Task: estimate the ML-r²SCAN result for Pu2O2Se [P-3m1].
Answer: energy of formation including the spin-orbit interaction -3.03 eV atom⁻¹

Task: estimate the ML-r²SCAN result for rhombohedral Rh2Ir5Ni6Ga3Ca2 [R-3m].
Answer: smallest principal value of unscreened ħω_p 2.02 eV

Q: What does ML-r²SCAN give for orthorhombic Au8Sn14Cu42Ba5 [Pmmn]?
A: The interband imaginary permittivity ε″ at 5 eV is 5.81.

Q: What does ML-r²SCAN give for the (010) surface of NaNd2IrO6 [P21/c] (from the bulk band edges) (remark: 4f levels left out)?
A: The E_vac − E_CBM is 4.29 eV.